These calculated values have been blurred a little, so none is exact

Crystal  Symmetry  System  Method  Remark  Energy barrier for diffusion (excluding formation) (within the (0 0 1) plane) [eV]
SnO  P4/nmm  Br migration by the interstitial mechanism, tetragonal, charge -1  approximate r2SCAN  The lowest form's or the saddle's largest moves, in the smaller cell and then in HSE06, add up to over 0.8 Å, so HSE06's value is less sure  0.03